compound & method & remark & electron Schottky barrier [eV] \\
\hline
bcc V(110)/cubic RbF(100) interface & ML-r²SCAN+rVV10 with HSE06 band edges & this method failed a lab check & 0.9 \\
hexagonal MgB$_2$(10$\bar{1}$0)/tetragonal La$_2$Pd$_2$O$_5$(110) interface & ML-r²SCAN+rVV10 with HSE06 band edges & this method failed a lab check & 0.8 \\